Approximate values from a learned model for real and hypothetical materials:

At the ML-r2SCAN+rVV10 with HSE06 band edges level, the ML Bi2Se3/Bi(0001) interface (remark: this method failed a lab check) shows an n-type Schottky barrier height of -0.77 eV. According to ML-r2SCAN+rVV10 with HSE06 band edges, monolayer ZrSe3 on Ti2CCl2 (remark: this method failed a lab check) has an n-type Schottky barrier height of 0.41 eV. At the ML-r2SCAN+rVV10 with HSE06 band edges level, monolayer ZrSe2 on TiN(100) (remark: this method failed a lab check) shows an n-type Schottky barrier height of 0.18 eV. At the ML-r2SCAN+rVV10 with HSE06 band edges level, the ML GaS/Ru(10-11) interface (remark: this method failed a lab check) shows an n-type Schottky barrier height of 0.87 eV.